# Values estimated by a neural network for materials that may not exist

With ML-r2SCAN+rVV10, we obtain for tetragonal Ca2ZnN2(001) on a tetragonal Pt2Si(101) substrate a minimum atom–atom distance between film and substrate of 2.21 angstrom.
With ML-r2SCAN+rVV10, we obtain for cubic Ti2C(100) on an AgF(100) (Fm-3m) substrate a minimum atom–atom distance between film and substrate of 1.92 angstrom.
With ML-r2SCAN+rVV10, we obtain for rhombohedral CsICl2(01-12) on a cubic CaF2(110) substrate a minimum atom–atom distance between film and substrate of 2.90 angstrom.
Calculations on TiSi2(010) (Cmcm) on a monoclinic SrNb2O6(011) substrate with ML-r2SCAN+rVV10 yield a minimum atom–atom distance between film and substrate of 1.90 angstrom.
Calculations on Im-3m Li(110) on P6/mmm SrPd5(10-10) with ML-r2SCAN+rVV10 yield a minimum atom–atom distance between film and substrate of 2.40 angstrom.
Calculations on tetragonal ZnSiAs2(110) on an orthorhombic GeF2(100) substrate with ML-r2SCAN+rVV10 yield a minimum atom–atom distance between film and substrate of 1.75 angstrom.
With ML-r2SCAN+rVV10, we obtain for trigonal La2O3(01-11) on a tetragonal CuBS2(101) substrate a minimum atom–atom distance between film and substrate of 1.79 angstrom.
With ML-r2SCAN+rVV10, we obtain for cubic Pb(111) on an orthorhombic Zr3AlN(001) substrate a minimum atom–atom distance between film and substrate of 2.92 angstrom.
With ML-r2SCAN+rVV10, we obtain for orthorhombic NiSi(001) on a tetragonal TbPO4(110) substrate a minimum atom–atom distance between film and substrate of 1.78 angstrom.
Calculations on P63/mmc Ru(0001) on R-3c NaNO3(11-20) with ML-r2SCAN+rVV10 yield a minimum atom–atom distance between film and substrate of 2.11 angstrom.
With ML-r2SCAN+rVV10, we obtain for cubic BN(110) on a cubic SrZrO3(110) substrate a minimum atom–atom distance between film and substrate of 1.44 angstrom.
With ML-r2SCAN+rVV10, we obtain for Pmmn RuB2(110) on I-42d CuGaSe2(110), fit 2 a minimum atom–atom distance between film and substrate of 2.01 angstrom.
With ML-r2SCAN+rVV10, we obtain for P63/mmc Ti2GaC(10-10) on Pnma YF3(010) a minimum atom–atom distance between film and substrate of 2.03 angstrom.
With ML-r2SCAN+rVV10, we obtain for orthorhombic PbCl2(100) on a cubic TaC(100) substrate a minimum atom–atom distance between film and substrate of 2.58 angstrom.
Calculations on tetragonal HgCdTe2(100) [zincblende (110)] on a cubic BaSnO3(100) substrate with ML-r2SCAN+rVV10 yield a minimum atom–atom distance between film and substrate of 2.29 angstrom.
Calculations on Im-3m Na(100) on C2/m Ga2O3(100) with ML-r2SCAN+rVV10 yield a minimum atom–atom distance between film and substrate of 2.35 angstrom.
With ML-r2SCAN+rVV10, we obtain for Fm-3m Cs2PbCl6(111) on P-3m1 Nd2O2Se(0001) a minimum atom–atom distance between film and substrate of 2.99 angstrom.
With ML-r2SCAN+rVV10, we obtain for cubic GaAs(110) on a cubic ScPtSb(110) substrate a minimum atom–atom distance between film and substrate of 2.51 angstrom.
Calculations on cubic OsSi(110) on a tetragonal CuInSe2(110) substrate with ML-r2SCAN+rVV10 yield a minimum atom–atom distance between film and substrate of 2.31 angstrom.
With ML-r2SCAN+rVV10, we obtain for hexagonal Hf2S(0001) on an orthorhombic Ba2ZnBi2(011) substrate a minimum atom–atom distance between film and substrate of 2.91 angstrom.
Calculations on orthorhombic KNbO3(010) on a rhombohedral RbLuS2(0001) substrate with ML-r2SCAN+rVV10 yield a minimum atom–atom distance between film and substrate of 2.92 angstrom.
Calculations on cubic LaPd3(111) on a TiO2(100) (P4_2/mnm) substrate with ML-r2SCAN+rVV10 yield a minimum atom–atom distance between film and substrate of 2.25 angstrom.
Calculations on orthorhombic Y3Ge5(010) on a trigonal MgBr2(0001) substrate with ML-r2SCAN+rVV10 yield a minimum atom–atom distance between film and substrate of 3.24 angstrom.
Calculations on hexagonal InN(10-10) on a cubic Ge(110) substrate, fit 2 with ML-r2SCAN+rVV10 yield a minimum atom–atom distance between film and substrate of 1.89 angstrom.
With ML-r2SCAN+rVV10, we obtain for orthorhombic Ga(001) on a trigonal CaMg2Sb2(0001) substrate a minimum atom–atom distance between film and substrate of 2.66 angstrom.
With ML-r2SCAN+rVV10, we obtain for rhombohedral RbSmO2(10-14) on a cubic Dy2O3(110) substrate a minimum atom–atom distance between film and substrate of 2.23 angstrom.
With ML-r2SCAN+rVV10, we obtain for Fm-3m HfC(100) on R-3m Ca2AsI(0001) a minimum atom–atom distance between film and substrate of 3.29 angstrom.
With ML-r2SCAN+rVV10, we obtain for orthorhombic CaNb2O6(110) on a tetragonal Sr2TiO4(001) substrate a minimum atom–atom distance between film and substrate of 1.95 angstrom.
With ML-r2SCAN+rVV10, we obtain for rhombohedral Ba2NF(10-14) on a monoclinic InTaO4(110) substrate a minimum atom–atom distance between film and substrate of 2.06 angstrom.
With ML-r2SCAN+rVV10, we obtain for F-43m InSb(110) on Immm CsS(011) a minimum atom–atom distance between film and substrate of 2.76 angstrom.
Calculations on P63mc GaN(10-10) on F-43m ScNiSb(110) with ML-r2SCAN+rVV10 yield a minimum atom–atom distance between film and substrate of 2.02 angstrom.
With ML-r2SCAN+rVV10, we obtain for trigonal Ba3MgNb2O9(10-12) on a tetragonal Ca3BN3(110) substrate a minimum atom–atom distance between film and substrate of 2.09 angstrom.